Surrogate-model predictions

ML-r²SCAN+rVV10 predicts that P6/mmm YSi2(11-20) on P63/mmc NbSe2(0001) has a work of separation W_sep of 0.87 J m⁻².

ML-r²SCAN+rVV10 gives MnP-structured NiGe (210) with a V (110) overlayer (remark: this method has passed no lab check, and failed one on pairs that react) a work of separation W_sep of 3.84 J m⁻².

ML-r²SCAN+rVV10 gives VP (101̄0) [P6₃/mmc] on top of CdSiAs₂ (101) [I4̄2d] (remark: this method failed a lab check: work of separation) a work of separation W_sep of 1.02 J m⁻².

ML-r²SCAN+rVV10 predicts that C2/m Ni3Sn4(001) on Fm-3m Pd(111) has a work of separation W_sep of 3.34 J m⁻².

ML-r²SCAN+rVV10 predicts that NbRh₃ (100) [Pm3̄m] on top of TiSi₂ (111) [Fddd] has a work of separation W_sep of 4.71 J m⁻².

ML-r²SCAN+rVV10 predicts that Rh (111) [Fm3̄m] on top of ScSb (100) [Fm3̄m] has a work of separation W_sep of 2.83 J m⁻².

ML-r²SCAN+rVV10 predicts that Pnma Co2Si(101) on P4/nmm ZrS(001) has a work of separation W_sep of 2.29 J m⁻².

ML-r²SCAN+rVV10 predicts that WC (101̄0) [P6̄m2] on top of Co₂MnGa (110) [Fm3̄m] has a work of separation W_sep of 4.62 J m⁻².

ML-r²SCAN+rVV10 predicts that Fe₃Al (111) [Fm3̄m] on top of ScAl₃ (100) [Pm3̄m] has a work of separation W_sep of 3.39 J m⁻².

ML-r²SCAN+rVV10 gives HfMo₂ (111) [Fd3̄m] on top of ZrTe (101̄1) [P6̄m2] a work of separation W_sep of 3.4 J m⁻².

ML-r²SCAN+rVV10 gives Cr₅B₃ (112) [I4/mcm] on top of TiB (101) [Pnma] a work of separation W_sep of 6.06 J m⁻².

ML-r²SCAN+rVV10 predicts that NbSi₂ (0001) [P6₂22] on top of FeAl₃Si₂ (110) [Pbcn] has a work of separation W_sep of 2.95 J m⁻².